Machine-learning estimates, not calculations

Formula; Theory; Remark; Work of separation per unit area [J/m2]
hexagonal HfB2(11-20)/rhombohedral Ba2NF(0001); ML-estimated r2SCAN+rVV10; this method failed a lab check: work of separation; 1.31
cubic FeCo(110)/tetragonal TiSb2(101); ML-estimated r2SCAN+rVV10; -; 2.92